# A fitted model's guesses for real and hypothetical materials (not simulated directly)

ML-r²SCAN gives Mo and Fe on each other's sites in FeMoTi2 (space group I4mm) (charge: 0) a defect formation energy E_form of a closely spaced antisite pair of -0.07 eV. ML-r²SCAN predicts that amorphous Y42Si38Ta20 oxynitride with 37% N (remark: a learned potential made the glass) has a predicted band gap including tail states of 2.96 eV. ML-GGA-PBEsol gives the (151) surface of Ca2Zn8Ge (space group Amm2) a specific surface energy of 0.95 J/m^2. ML-r2SCAN+rVV10 predicts that AgCeGeSe7Y2 (space group P6_3) has an electron band mass of 3.1 m_e. ML-r2SCAN with HSE06 band edges predicts that lanthanum monosulfide/AlGaSb2(001) (remark: this method failed a lab check) has a Schottky barrier Φ_n of 0.59 eV. ML-RPBE gives the (011) Bi8Rh5 surface (space group P-1) a Cl adsorption energy (RPBE) of -0.58 eV. ML-r2SCAN+rVV10 with HSE06 band edges predicts that the copper(111)/Sr-terminated orthorhombic perovskite-type strontium zirconate (010) interface has a Schottky barrier Φ_n of 2.11 eV. ML-HSE06 predicts that a-Ga15S85 (remark: a learned potential made the glass) has a predicted band gap E_g excluding band-tail states of 2.43 eV. ML-r²SCAN predicts that La2Pd2Ga (space group C2/c) has a ħω_p of 2.59 eV. ML-HSE06+SOC predicts that the GaAsP (P content 50%)/AlGaP (Al content 25%) heterojunction on a (110) Ge substrate (remark: this method failed a lab check) has a conduction-band offset (second layer minus the first layer) of -0.06 eV. ML-r2SCAN+rVV10 on a learned potential's paths predicts that Sb migration by the interstitial mechanism in Ga2AlSb3 (space group P32) (path: the easiest) has a migration barrier of 0.39 eV. ML-r2SCAN+rVV10 predicts that Al3P4RbSn (space group P3m1) has a Tr(κ_L)/3 of the isotopically pure material at room temperature (BTE, r2SCAN functional) of 10.7 W/m-K. ML-r2SCAN+rVV10 with HSE06 band edges gives Na(110) on La-ended La2SiO5(010) (X1 oxyorthosilicate structure) a Schottky barrier Φ_n of 1.28 eV. ML-r2SCAN+rVV10 gives indium antimonide (100) (F-43m) on a manganese dioxide (100) (P4_2/mnm) substrate, fit 2 (remark: this method failed a lab check) a work of separation per unit area of 1.38 J/m^2. ML-r²SCAN gives AlGa2Lu4 (space group Cmcm) a shear modulus G of 42.3 GPa. ML-r2SCAN+rVV10 predicts that AgCoTe6Zr2 (space group Cm) has an enthalpy of formation of -0.62 eV atom⁻¹. ML-r2SCAN with HSE06's shift predicts that amorphous Ge26Se29Te25S20 (remark: a learned potential made the glass; this method failed a lab check) has a predicted optical gap E_opt from Tauc extrapolation of 1.20 eV. ML-r²SCAN gives the (10-1) surface of Ca2MgMoO6 (space group P-1) a valence band maximum below the vacuum level of 5.81 eV. ML-r²SCAN gives amorphous 60.2SiO2·13.6Y2O3·26.1MgO (remark: a learned potential made the glass) a formation energy per atom (ΔE_f) of -3.15 eV atom⁻¹. ML-r2SCAN+rVV10 with HSE06 band edges gives the lead(001)/olivine-type beryllium aluminate (100) interface a Schottky barrier Φ_n of 4.98 eV. ML-HSE06+SOC gives AlAs0.5625Sb0.4375/In0.6875Al0.3125As on InAs(001) (remark: this method failed a lab check) a valence-band offset (first layer minus the second layer) of 0.09 eV. ML-r2SCAN+rVV10 with HSE06 band edges predicts that a PdBi2 contact to single-layer zirconium nitride chloride (remark: this method failed a lab check) has a Schottky barrier Φ_n of 0.14 eV. ML-r²SCAN predicts that As2O6Sr (space group P6_3/mcm) has an effective mass of a hole (m*_h) of 4.3 m_e. ML-r2SCAN+rVV10 with HSE06 band edges predicts that the palladium(111)/SnO2-terminated cubic perovskite-type barium stannate (001) interface has a Schottky barrier Φ_n of 0.60 eV. ML-r²SCAN gives chromium monoboride/cadmium telluride (110) an interfacial energy per unit area (γ_int) of 2.26 J/m^2. ML-r2SCAN+rVV10 gives amorphous Ta30Hf25Nb23In22 oxide (remark: a learned potential made the glass) a formation energy per atom (E_form) of -2.96 eV atom⁻¹. ML-r²SCAN gives Ag4Ni3Sr3 (space group R3m) a ħω_p of 2.92 eV. ML-r2SCAN+rVV10 gives a dilute Si solute in bismuth-II a ΔH_sol (elemental solute reference) of 1.05 eV. ML-r²SCAN gives a dilute Ga solute in ruthenium (Ru) (space group P6_3/mmc) a ΔH_sol (elemental solute reference) of -0.06 eV. ML-r2SCAN+rVV10 gives a-Mg36Ge23As12Te29 (remark: a learned potential made the glass) a density (d) of 4.39 g/cc. ML-r²SCAN predicts that copper zinc germanium sulfide (Cu2ZnGeS4) (space group I-4) has a high-frequency dielectric constant ε_∞ of 8.2. ML-r²SCAN predicts that the (11-22) NaSb3Ti5 surface (space group P6_3/mcm) has an electron work function of 3.73 eV.